# Surrogate-model predictions (not calculations)

At the ML-HSE06 level, the (1̄11) C₂₄H₂₆Zn₂Li₄O₁₀ surface [P1̄, No. 2] (from the bulk band edges) shows an ionisation energy of 6.66 eV.
According to ML-HSE06, the (11̄0) cobalt metaborate surface [P1, No. 1] (from the bulk band edges) has an ionisation energy of 7.42 eV.